These calculated values have been blurred a little, so none is exact

Task: estimate the approximate r2SCAN result for diffusion of interstitial Ru in zirconium silicate (ZrSiO₄) (space group I4₁/amd) (zircon-type, q = +1, unpaired electrons: 1) (remark: If the spin changes on the way, to 3 unpaired electrons, the barrier in r2SCAN could be as low as 1.00 eV; If the spin changes on the way, to 3 unpaired electrons, the barrier in HSE06 could be as low as 1.02 eV).
Answer: energy barrier for migration in at least the [0 0 1] direction 1.44 eV

Q: What does approximate HSE06 give for Sn on Hf's site next to interstitial Li in monoclinic HfO2 (space group P21/c)?
A: The (+/-) transition level above the valence band is 4.7 eV.

Q: What does approximate HSE06 give for F on O's site next to a vacancy of O in cubic Y2O3 (space group Ia-3)?
A: The pair binding energy (F_{O}⁻ + V_{O}⁻ ⇌ (F_{O}–V_{O})²⁻, > 0 is attractive) is 0.07 eV.

Task: estimate the approximate HSE06 result for a Cr–B defect pair (Crᵢ–B_{Si}) in silicon-I.
Answer: pair binding energy (B_{Si}⁻ + Crᵢ⁺ + h⁺ ⇌ (B_{Si}–Crᵢ)⁺, > 0 is attractive) 0.57 eV

Q: What does approximate HSE06 give for In on Ga's site next to interstitial N in wurtzite GaN (space group P63mc)?
A: The (2+/+) double donor level below the conduction band is 2.95 eV.

Task: estimate the approximate HSE06 result for a Re–P defect pair (Re_{Mo}–P_{S}) in molybdenite (molybdenum disulfide) (space group P6₃/mmc) (remark: the donor level of Re_Mo is probably too deep).
Answer: pair binding energy (P_{S}⁻ + Re_{Mo}⁺ ⇌ (P_{S}–Re_{Mo})⁰, > 0 is attractive) 0.55 eV

Q: What does approximate HSE06 give for a Ti–B defect pair (Ti_{Si}–B_{Si}) in β-silicon nitride (space group P6₃/m)?
A: The (-/2-) double acceptor level above the valence band is 3.97 eV.

Q: What does approximate HSE06 give for a Ti–Be defect pair (Ti_{Al}–Be_{Al}) in wurtzite aluminum nitride (space group P6₃mc)?
A: The pair binding energy (Be_{Al}⁰ + Ti_{Al}⁺ ⇌ (Be_{Al}–Ti_{Al})⁺, > 0 is attractive) is 0.31 eV.

Q: What does approximate HSE06 give for Te on As's site next to a vacancy of As in CuAu-I ordered InGaAs2 (space group P-4m2) (an ordered alloy)?
A: The (2+/0) transition level above the valence band is 0.83 eV.

Q: What does approximate HSE06 give for a Sb–As defect pair (Sb_{Ge}–As_{Ge}) in germanium-I?
A: The pair binding energy (Fermi level at the valence band maximum, > 0 is attractive) is -0.17 eV.

Q: What does approximate HSE06 give for Ga on Al's site next to Ga on Al's site in theta-Al2O3 (space group C2/m) (remark: some electrons of Ga_Al–Ga_Al(-2) may be the host's own; the host may rearrange around Ga_Al–Ga_Al(-2))?
A: The (0/2-) transition level above the valence band is 5.81 eV.

Task: estimate the approximate HSE06 result for a Cu–B defect pair (Cuᵢ–B_{Si}) in α-quartz silica (remark: the host may rearrange around B_Si–Cu_i(-2); the host may rearrange around Cu_i(-1)).
Answer: pair binding energy (B_{Si}⁻ + Cuᵢ⁻ ⇌ (B_{Si}–Cuᵢ)²⁻, > 0 is attractive) 0.55 eV